Machine-learning estimates, not calculations

surrogate r2SCAN+rVV10 predicts that a film of cubic AlP(100) on rhombohedral CuFeO$_2$(01$\bar{1}$2) has an ideal work of separation of 1.01 J m-2.
surrogate r2SCAN+rVV10 gives Fm-3m Cu(111) on P-3m1 CaMg2Sb2(0001) (remark: this method failed a lab check: work of separation) an ideal work of separation of 1.45 J m-2.